A fitted model's guesses (not calculations)

crystal, theory, remark, electron barrier height [eV]
a-Y0.9Ti0.1O0.94N0.4 on top of GaN, ML-r2SCAN with hybrid band edges, a learned potential made the glass; this method failed a lab check, 0.97
amorphous Sr0.7Nb0.3O1.45 on 4H-SiC, ML-r2SCAN with hybrid band edges, a learned potential made the glass; this method failed a lab check, -0.35
amorphous Ga0.9Sr0.1O1.45 on monolayer WS2, ML-r2SCAN with hybrid band edges, a learned potential made the glass; this method failed a lab check, 0.28
amorphous Si0.7Sc0.3O1.85 on InGaAs2, ML-r2SCAN with hybrid band edges, a learned potential made the glass; this method failed a lab check, 4.13
a-La0.9Sc0.1O1.09N0.27 on top of Ga2AsSb, ML-r2SCAN with hybrid band edges, a learned potential made the glass; this method failed a lab check, 1.72
a-Ge0.6Al0.4O1.8 on top of GaN, ML-r2SCAN with hybrid band edges, a learned potential made the glass; this method failed a lab check, 1.61
a-Zr0.7Sr0.3O1.7 on top of Ge, ML-r2SCAN with hybrid band edges, a learned potential made the glass; this method failed a lab check, 2.50
a-Dy0.9Mg0.1O1.45 on top of 4H-SiC, ML-r2SCAN with hybrid band edges, a learned potential made the glass; this method failed a lab check; 4f levels left out, -0.21
a-Sc2Ti2O7 on top of Si3Ge, ML-r2SCAN with hybrid band edges, a learned potential made the glass; this method failed a lab check, 0.76
a-Hf0.9Sn0.1O2 on top of GaN, ML-r2SCAN with hybrid band edges, a learned potential made the glass; this method failed a lab check, 1.29
a-Dy0.5Ti0.5Se1.27N0.32 on top of GaN, ML-r2SCAN with hybrid band edges, a learned potential made the glass; this method failed a lab check; 4f levels left out, 0.63
a-Pr2Si2O7 on top of InSb, ML-r2SCAN with hybrid band edges, a learned potential made the glass; this method failed a lab check; 4f levels left out, 3.81
a-Al0.9Ta0.1O1.6 on top of 1L-MoS2, ML-r2SCAN with hybrid band edges, a learned potential made the glass; this method failed a lab check, 2.23
amorphous Y0.9Ti0.1O1.55 on SiGe3, ML-r2SCAN with hybrid band edges, a learned potential made the glass; this method failed a lab check, 2.19
a-Nd2O3 on top of InAlAs2, ML-r2SCAN with hybrid band edges, a learned potential made the glass; this method failed a lab check; 4f levels left out, 1.54
a-Y0.9Hf0.1O1.13N0.28 on top of GaN, ML-r2SCAN with hybrid band edges, a learned potential made the glass; this method failed a lab check, 1.12